## Li2AgF6 in P21/c
ML-r2SCAN meta-GGA results
remark: without LO-TO splitting
top zone-centre optical mode: 577 cm-1

## Ag3VTe3S in R3m, interstitial S, in the growth that favours it most
ML-r2SCAN+rVV10 with HSE06 band edges results
remark: further charges may be stable
defect formation energy at mid-gap: 1.29 eV

## LiTcSi₂S₆ in C2/c, Liᵢ diffusion, ion charge: 1, path: the easiest
ML-HSE06 on a learned potential's paths results
migration energy: 0.46 eV

## zirconium trisulfide (ZrS₃) in Cmcm, nitrogen incorporated on the sulfur sublattice (N_{S}), Δμ at the growth limit of lowest defect ΔH_f
ML-r2SCAN+rVV10 with HSE06 band edges results
remark: further charges may be stable
defect formation energy at mid-gap: 2.53 eV

## AlNb electrode on amorphous HfSiO₄
ML-r2SCAN meta-GGA results
remark: a learned potential made the glass
work of separation W_sep without relaxation: 1.23 J m-2

## Mg electrode on amorphous SiO₂
ML-r2SCAN meta-GGA results
remark: a learned potential made the glass; this method failed a lab check
eWF: 3.37 eV

## lithium phosphate (Li₃PO₄) in Pmn2₁, copper incorporated on the lithium sublattice (Cu_{Li})
ML-HSE06 hybrid DFT results
remark: further charges may be stable
donor level (+/0) above E_v: 2.28 eV

## CuInSe₂(110) (I4̄2d) with a GeTe(112̄0) (R3m) overlayer
ML-r2SCAN+rVV10 results
remark: this method failed a lab check
work of interfacial separation: 0.60 J m-2

## ZnSnF₆(011̄2) (R3̄) with a PbSe(100) (Fm3̄m) overlayer
ML-r2SCAN+rVV10 results
remark: this method failed a lab check
work of interfacial separation: 0.25 J m-2

## germanium phosphide (GeP) in P6₃/mmc
ML-r2SCAN and r2SCAN+rVV10 results
static dielectric constant κ: 10.9

## Cs₂InAlTe₄ in P1̄
ML-r2SCAN+rVV10 results
E_form: -0.94 eV per atom

## PuCd₃Pd₂F₁₈ in I4₁/acd
ML-r2SCAN meta-GGA results
conduction-band effective mass: 16.7 m0

## NiRh₂ in Pmmn
ML-r2SCAN meta-GGA results
average linear thermal expansion coefficient at room temperature: 10.2 ×10⁻⁶ K⁻¹

## melt-quenched amorphous Te₅₃Se₂₁Si₂₀Ge₆
an ML model of a learned potential results
mass density: 4.35 g/cm³

## In0.125Al0.875As0.8125Sb0.1875/GaAs0.1875Sb0.8125 on In0.625Al0.375As(001)
ML-HSE06+SOC results
remark: this method failed a lab check
CBO (GaAs₀.₁₈₇₅Sb₀.₈₁₂₅ − In₀.₁₂₅Al₀.₈₇₅As₀.₈₁₂₅Sb₀.₁₈₇₅): -0.10 eV

## In₀.₅₆₂₅Al₀.₄₃₇₅As₀.₉₃₇₅P₀.₀₆₂₅/InAs₀.₃₁₂₅P₀.₆₈₇₅ interface, pseudomorphic on InP(001)
ML-HSE06+SOC results
remark: this method failed a lab check
CBO (InAs₀.₃₁₂₅P₀.₆₈₇₅ − In₀.₅₆₂₅Al₀.₄₃₇₅As₀.₉₃₇₅P₀.₀₆₂₅): -0.31 eV